Calculated results with some random noise added

crystal, space group, case, functional, remark, result
4H-SiC, P63mc, Be on Si's site next to Ti on Si's site, approximate HSE06 hybrid DFT, -, (−1/−2) thermodynamic transition level above the valence band edge 0.99 eV
beta-gallium(III) oxide, C2/m, C_{O}–In_{Ga} pair, approximate HSE06 hybrid DFT, the host may rearrange around C_O–In_Ga(+2), (+3/+2) thermodynamic transition level above the valence band edge 1.94 eV
monoclinic hafnia, -, S_{O}–Cuᵢ pair, approximate HSE06 hybrid DFT, a level of S_O–Cu_i may be missing, (+1/−1) thermodynamic transition level above the valence band edge 4.86 eV